Calculated results with some random noise added

Formula	Symmetry	Case	Method	Remark	Result
hexagonal La2O3	P-3m1	one Y atom in place of a host La atom in the first coordination shell of substitutional Ge on the La site	approximate HSE06	the host may rearrange around Ge_La–Y_La(-3)	binding energy associated with Ge_La(-3) + Y_La(0) → Ge_La–Y_La(-3) -0.32 eV
monoclinic HfO2	-	one Zr atom in place of a host Hf atom with one S atom in place of a host O atom as its nearest neighbour	approximate HSE06	-	equilibrium binding energy at mid-gap 0 eV
silicon	-	As substituting for Si next to a C atom at an interstitial site	approximate HSE06	-	binding energy evaluated at mid-gap 0.49 eV
θ-Al2O3	C2/m	single Si atom replacing Al adjacent to an empty O lattice site	approximate HSE06	-	defect-pair binding energy for Si_Al(-1) + v_O(0) → Si_Al–v_O(-1) 1.24 eV
zircon-type ZrSiO4	-	substitutional P on the Si site with the O monovacancy as its nearest neighbour	approximate HSE06	-	binding energy (positive if they attract) (P_Si(-1) + v_O(-2) → P_Si–v_O(-3)) 1.93 eV
zinc-blende ZnSe	F-43m	one N atom in place of a host Se atom paired with the Zn vacancy at nearest-neighbour distance	approximate HSE06	N_Se–v_Zn can rearrange into a lower defect	binding energy (positive if they attract) (N_Se(-1) + v_Zn(-1) → N_Se–v_Zn(-2)) 0.39 eV
β-Ga2O3	C2/m	fluorine in place of one oxygen atom next to a vacancy on the oxygen site	approximate HSE06	-	binding energy at E_F = mid-gap -0.87 eV
4H-SiC	-	first-neighbour pair formed by the Be-on-Si substitution and one Cl atom in place of a host C atom	approximate HSE06	-	energy released by the reaction Be_Si(-2) + Cl_C(+1) → Be_Si–Cl_C(-1) 3.43 eV
HfSiO4	I41/amd	yttrium in place of one hafnium atom paired with a hydrogen interstitial	approximate HSE06	-	pair binding energy (Y_Hf(-1) + H_i(+1) → Y_Hf–H_i(0)) 0.28 eV
α-quartz SiO2	-	nearest-neighbor pair of interstitial H and a Ge atom occupying a Si site	approximate HSE06	-	binding energy (Fermi level at the valence band's top) -0.14 eV
wurtzite GaN	-	Mg_Ga-V_Ga pair	approximate HSE06	Mg_Ga–v_Ga can rearrange into a lower defect	pair binding energy (Mg_Ga(-1) + v_Ga(-2) → Mg_Ga–v_Ga(-3)) -0.68 eV
wurtzite AlN	-	complex of substitutional O on the N site and the Sc-on-Al substitution at nearest-neighbour separation	approximate HSE06	-	binding energy (positive if they attract) (O_N(+1) + Sc_Al(0) → O_N–Sc_Al(+1)) 0.61 eV
Hf0.5Zr0.5O2 in hafnia's polar orthorhombic form, with Hf and Zr in alternate (001) planes	-	complex of Si substituting for Hf and a H interstitial	approximate HSE06	-	complex binding energy, Si_Hf(0) + H_i(+1) → Si_Hf–H_i(+1) 0.6 eV
bixbyite In2O3	-	N on the O site paired with Sn at an In site	approximate HSE06	-	binding energy (positive if they attract) (Fermi level at mid-gap) -0.11 eV
cubic Sc2O3	-	single Sc vacancy in the first coordination shell of a single H interstitial	approximate HSE06	the host may rearrange around v_Sc–H_i(+2); the host may rearrange around v_Sc(+1)	energy lowering upon pairing, v_Sc(+1) + H_i(+1) → v_Sc–H_i(+2) 1.01 eV
monoclinic ZrO2	-	vacant O site next to a V_O vacancy	approximate HSE06	-	defect-pair binding energy for v_O(-1) + v_O(-1) → v_O–v_O(-2) 0.33 eV
β-Si3N4	-	Al at a Si site next to substitutional C on the N sublattice	approximate HSE06	-	binding energy associated with Al_Si(-1) + C_N(0) → Al_Si–C_N(-1) -0.23 eV
rutile GeO2	-	As_Ge-N_O pair	approximate HSE06	As_Ge–N_O(+6) may not be converged; the host may rearrange around As_Ge–N_O(+6); N_O(+5) can rearrange into a lower defect; N_O(+5) may not be converged; the host may rearrange around N_O(+5)	pair binding energy at total charge +6 -0.87 eV